A fitted model's guesses for real and hypothetical materials (not first-principles results):

When SrW$_{2}$Si$_{2}$C [P$\bar{6}$2m, No. 189] is calculated with ML-r²SCAN, the shear modulus is 86 GPa. When SrGeO3/K0.5Na0.5SbO3 on Ba0.5Sr0.5TiO3(001) is calculated with an ML model of a dielectric-dependent hybrid+SOC (remark: this method failed a lab check), the electron barrier from the first layer into the second is -0.60 eV. We ran ML-GGA-PBEsol on TaPt5Au5F [P3] and found that its bulk modulus is 192 GPa. When intermetallic Zr$_{6}$MoPd [I4/mmm, No. 139] is calculated with ML-r²SCAN, the bulk modulus is 113 GPa. We ran ML-r2SCAN+rVV10 with HSE06 band edges on monolayer GaS on Tl(0001) (remark: this method failed a lab check) and found that its electron barrier is 0.32 eV. We ran ML-HSE on Sr$_{3}$Mg$_{2}$P$_{4}$ (strontium magnesium phosphide) [C2/m, No. 12] and found that its predicted band gap is 0.35 eV. We ran ML-r²SCAN on amorphous Sn76Ga18Zn6 oxide (remark: a learned potential made the glass) and found that its static dielectric constant is 14.2. When Cd$_{2}$Cl$_{3}$F [C2/m, No. 12] is calculated with ML-r²SCAN, the electronic permittivity is 3.04. When the AlS homobilayer is calculated with ML-r2SCAN+rVV10 (remark: this method failed a lab check), the work of separation is 0.225 J/m². We ran ML-r²SCAN on intermetallic Fe$_{3}$Co [Cmmm, No. 65] and found that its plasma frequency is 6.36 eV. When a strontium monosilicide contact on aluminum arsenide (110) is calculated with ML-r²SCAN, the interface energy is -0.31 J/m². When glassy Si$_{22}$S$_{78}$ is calculated with an ML model of a learned potential, the density is 1.79 g/cm³. We ran ML-r²SCAN on Li$_{2}$ScGaF$_{6}$ (lithium scandium gallium fluoride) [Imm2, No. 44] and found that its hole mass is 2.45 m_e. When rhombohedral cesium germanium iodide (11$\bar{2}$0)/monoclinic zinc metavanadate (201) is calculated with ML-r2SCAN+rVV10 with HSE06 band edges, the valence offset (film less substrate) is 3.22 eV. We ran ML-r²SCAN on NaMn3Nb4O12 [C2] and found that its electronic permittivity is 7.70. We ran ML-r²SCAN on BaSrBiNbO$_{6}$ [P2$_{1}$/c, No. 14] and found that its electron effective mass is 0.70 electron masses.